Estimates for ideal, clean interfaces

Calculations on I4/mmm WSi2(001) on Fm-3m NaF(100) with surrogate r²SCAN+rVV10 (remark: this method failed a lab check: work of separation) yield a separation work of 0.34 J m⁻².